Predictions of a model fitted to DFT for known or invented materials (not first-principles results)

We ran ML-r2SCAN+rVV10 on the orthorhombic perovskite-structured CaTiO₃(001)/Bi(0001) interface (remark: this method failed a lab check) and found that its work of separation is 0.35 J/m². We ran ML-hybrid DFT (HSE06) on Mg6GeO8 [Fm-3m] and found that its electronic permittivity is 2.91. When the Al₂O₃(100) (β-gallia type)/Pd(111) interface is calculated with ML-r2SCAN+rVV10 with HSE06 band edges, the electron barrier is 3.27 eV. We ran an ML model of a dielectric-dependent hybrid + spin-orbit coupling on the interface of β-Al₀.₅In₀.₂₅Ga₁.₂₅O₃ with β-Ga₁.₅In₀.₅O₃, coherently strained to (−201)-oriented β-Al₁.₅In₀.₂₅Ga₀.₂₅O₃ (remark: this method failed a lab check) and found that its hole barrier from the first layer into the second is -0.19 eV. We ran ML-r2SCAN+rVV10 on amorphous In₀.₆₇Mg₀.₂₁Si₀.₁₂O₁.₄₅ (remark: a learned potential made the glass) and found that its formation energy is -2.15 eV/atom. We ran ML-r2SCAN+rVV10 on C8H20Cl4N2Pb [P21/c] and found that its estimated band gap is 3.35 eV. When Al1 Cu2 Ga1 Pd2 Pt9 [No. 12] is calculated with ML-r2SCAN+D4, the estimated band gap is 0.00 eV. When K2Y4Fe4PdSe7 [I4/mmm] is calculated with ML-hybrid DFT (HSE06), the estimated band gap is 0.00 eV. We ran ML-r2SCAN+rVV10 on Bi1 Br2 I1 Mg4 Te3 [No. 119] and found that its estimated band gap is 0.44 eV. When a missing arsenic atom (V_{As}) in As1 P1 Sn1 [No. 55] (growth conditions most conducive to defect formation) is calculated with ML-r2SCAN+rVV10 with HSE06 band edges (remark: further charges may be stable), the formation energy with Fermi level in mid gap is 1.41 eV. We ran ML-DFT (r2SCAN) on amorphous Fe₀.₆B₀.₂₇Y₀.₁₃ (remark: a learned potential made the glass) and found that its density is 6.39 g/cm³. We ran ML-DFT (r2SCAN) on Al3 Co1 Ge3 Ti1 Zr2 [No. 166] and found that its formation energy is -0.58 eV/atom.